Estimates for ideal, clean interfaces

Task: estimate the ML-r2SCAN+rVV10 result for a film of Fd-3m HfW2(110) on C2/c Y2MoO6(010) (remark: this method failed a lab check: work of separation).
Answer: ideal work of separation 3.15 J/m2

Q: What does ML-r2SCAN+rVV10 give for a film of Im-3m Fe(110) on P63/mmc Ti(0001)?
A: The ideal work of separation is 5.34 J/m2.